Neural-network predictions for real and hypothetical materials

Calculations on RhSn/Ge(001) with ML-r2SCAN with HSE06 band edges (remark: this method failed a lab check) yield a hole Schottky barrier of -0.01 eV.
With ML-r2SCAN with HSE06 band edges, we obtain for Pd2Ge/O-terminated diamond(111) (remark: this method failed a lab check) a hole Schottky barrier of 1.37 eV.
Calculations on HfPd3/AlP(110) with ML-r2SCAN with HSE06 band edges (remark: this method failed a lab check) yield a hole Schottky barrier of 1.51 eV.
With ML-r2SCAN with HSE06 band edges, we obtain for Au3Zn on In2AsP(110) (remark: this method failed a lab check) a hole Schottky barrier of 0.64 eV.
Calculations on NbGe2/O-terminated diamond(001) with ML-r2SCAN with HSE06 band edges (remark: this method failed a lab check) yield a hole Schottky barrier of 2.10 eV.
With ML-r2SCAN with HSE06 band edges, we obtain for PtSb on CdS(10-10) (remark: this method failed a lab check) a hole Schottky barrier of 1.67 eV.
With ML-r2SCAN with HSE06 band edges, we obtain for Pd2B/BeTe(001) (remark: this method failed a lab check) a hole Schottky barrier of 0.65 eV.
Calculations on Tm on ZnO(0001) with ML-r2SCAN with HSE06 band edges (remark: this method failed a lab check; 4f levels left out) yield a hole Schottky barrier of 2.73 eV.
Calculations on ZrH/SiGe(110) with ML-r2SCAN with HSE06 band edges (remark: this method failed a lab check) yield a hole Schottky barrier of 0.44 eV.
Calculations on Pd5In3/Si(111) with ML-r2SCAN with HSE06 band edges (remark: this method failed a lab check) yield a hole Schottky barrier of 0.48 eV.
With ML-r2SCAN with HSE06 band edges, we obtain for ErGa2/AlN(10-10) (remark: this method failed a lab check; 4f levels left out) a hole Schottky barrier of 3.18 eV.
With ML-r2SCAN with HSE06 band edges, we obtain for Ta2B/H-terminated diamond(111) (remark: this method failed a lab check) a hole Schottky barrier of 0.72 eV.